Surrogate-model predictions

compound & symmetry & case & functional & result \\
\hline
wurtzite ZnO & P6₃mc & In–Hf defect pair (InZn–HfZn) & ML-predicted hybrid DFT (HSE06) & binding energy (positive means attraction) for neutral pair from neutral constituents -0.87 eV \\
alpha-quartz GeO₂ & - & Zn–Cl defect pair (ZnGe–ClO) & ML-hybrid DFT (HSE06) & binding energy (positive means attraction) for Cl_O⁺ + Zn_Ge⁰ -> (Cl_O-Zn_Ge)⁺ 1.5 eV \\
bixbyite In2O3 & Ia-3 & Cl on O's site next to Mo on In's site & estimated hybrid DFT (HSE06) & binding energy (positive means attraction) for Cl_O⁺ + Mo_In⁺ -> (Cl_O-Mo_In)²⁺ -0.46 eV \\
zinc-blende SiGe & F-43m & Sn on Ge's site next to interstitial N, an ordered alloy & surrogate hybrid DFT (HSE06) & binding energy (positive means attraction) for Sn_Ge⁰ + Nᵢ⁰ -> (Sn_Ge-Nᵢ)⁰ 0.17 eV \\
wurtzite GaN & P63mc & W on Ga's site next to interstitial Ni & ML-predicted hybrid DFT (HSE06) & binding energy (positive means attraction) for Fermi energy at the conduction band edge 0.74 eV \\
ordered Hf₀.₅Zr₀.₅O₂ & Pc & Ca–Be defect pair (CaHf–BeZr), ordered alloy phase & surrogate hybrid DFT (HSE06) & binding energy (positive means attraction) for Fermi energy at mid-gap -0.28 eV \\
wurtzite AlN & P63mc & Ti on Al's site next to interstitial Cr & ML-hybrid DFT (HSE06) & binding energy (positive means attraction) for neutral pair from neutral constituents 1.04 eV \\
2H-WSe₂ & - & Sc–N defect pair (ScW–NSe) & ML-estimated hybrid DFT (HSE06) & binding energy (positive means attraction) for Fermi energy at mid-gap -0.02 eV \\